| Crystal | Space group | System | Theory | Remark | Result |
|---|---|---|---|---|---|
| scandium manganese vanadium nitride Sc4Mn4V2N7 | P3m1 | - | ML-r2SCAN | without LO-TO splitting | top optical phonon 652 cm⁻¹ |
| ML PtS2/Au(111) interface | - | - | ML-r2SCAN+rVV10 with HSE06 band edges | this method failed a lab check | electron barrier 0.9 eV |
| MnAs2Se4(112) surface | P42/m | - | ML-r2SCAN+rVV10 | - | ionization potential 5.3 eV |
| amorphous Co56Y35Zr9 | - | - | ML-r2SCAN | a learned potential made the glass | formation energy 0.0 eV/atom |
| Cs3RbPu4Ag4Se12 | Cmcm | - | ML-r2SCAN+rVV10 | - | hole mass 1.6 m_e |
| FrGdHgSe3 | C2/c | - | ML-r2SCAN+rVV10 | without LO-TO splitting | top optical phonon 200 cm⁻¹ |
| magnesium rhodium zinc boride Mg2Rh4Zn2B | I4/mmm | (001) facet | ML-RPBE | - | adsorption energy of H by RPBE -0.3 eV |
| MgZrZnAl intermetallic | Pmmm | - | ML-r2SCAN | - | plasma frequency 4.5 eV |
| PtSn on Cd2SeTe(001) | - | - | ML-r2SCAN | - | interface energy 0.8 J/m² |
| KSc7V7O28(ClO4) | Fmm2 | (010) surface | ML-r2SCAN | - | surface energy 0.3 J/m² |
| CaAu5 intermetallic | P-6m2 | - | ML-r2SCAN | - | resistivity at 300 K 13 μΩ cm |
| amorphous Cr83Al10Ge7 oxide | - | - | ML-r2SCAN+rVV10 | a learned potential made the glass | density 3.9 g/cm³ |
| RuAl(110) coating on Si2N2O(110) | - | - | ML-r2SCAN+rVV10 with HSE06 band edges | - | electron barrier 4.1 eV |
| indium tantalum sulfide InTaS2 | P63/mmc | - | ML-r2SCAN | - | energy of formation -1.0 eV per atom |
| Sr2OTe | P4/nmm | I-for-Te substitution (ITe) | ML-r2SCAN+rVV10 with HSE06 band edges | further charges may be stable | transition level above valence band (+1/0) 2.8 eV |
| crystalline InZrN2 on top of HfO2 | - | - | ML-r2SCAN | a learned potential made the glass; this method failed a lab check | effective work function 3.9 eV |